Properties predicted by machine learning for materials that may not exist

We ran ML-r²SCAN on melt-quenched amorphous Al₀.₄₄Mg₀.₂₈Si₀.₁₆La₀.₁₂O₁.₄₄ (remark: a learned potential made the glass) and found that its energy of formation is -3.12 eV/atom.

When Cu alloyed with Ge (T = 500 K) is calculated with ML-r²SCAN, the GB segregation free energy is -0.39 eV.

We ran ML-r²SCAN on the SrLaCuN₂(0 0 1) surface [No. 64] and found that its valence band maximum below the vacuum level is 2.39 eV.

We ran ML-r2SCAN+rVV10 on bilayer LiAlP₂S₆ (remark: this method failed a lab check) and found that its work of separation is 0.230 J/m².